Machine-learning estimates, not calculations

Task: estimate the ML-estimated HSE06 result for interstitial Ni next to interstitial O in monoclinic HfO2 (P21/c) (remark: shallow levels aren't counted).
Answer: (2+/3+) defect level above the top of the valence band 1.01 eV

Q: What does surrogate r2SCAN give for phosphorus hopping between interstitial positions in 3C-silicon carbide (q=-1)?
A: The migration barrier is 1.59 eV.